These calculated values have been blurred a little, so none is exact

Calculations on the vacancy-magnesium pair (VO–MgSc) in C-type Sc$_2$O$_3$ with approximate hybrid DFT (HSE06) yield a binding energy E$_b$ (energy cost of separating the pair) for ($\mathrm{Mg_{Sc}}$–$\mathrm{V_{O}}$)$^{+1}$ formed from $\mathrm{Mg_{Sc}}^{-1}$ + $\mathrm{V_{O}}^{+2}$ of 0.49 eV. Calculations on the phosphorus-phosphorus pair (PSi–PSi) in 4H-SiC (space group P6$_3$mc, hexagonal) with approximate hybrid DFT (HSE06) yield a binding energy E$_b$ (energy cost of separating the pair) for Fermi energy at the conduction band edge of -0.27 eV. Calculations on the niobium-carbon pair (NbHf–CO) in monoclinic HfO$_2$ with approximate hybrid DFT (HSE06) yield a binding energy E$_b$ (energy cost of separating the pair) for ($\mathrm{C_{O}}$–$\mathrm{Nb_{Hf}}$)$^{+4}$ formed from $\mathrm{C_{O}}^{+3}$ + $\mathrm{Nb_{Hf}}^{+1}$ of -0.49 eV. With approximate hybrid DFT (HSE06), we obtain for C on Ga's site next to C on N's site in wurtzite GaN (space group P63mc) a (+1/0) donor level above the valence band of 0.97 eV.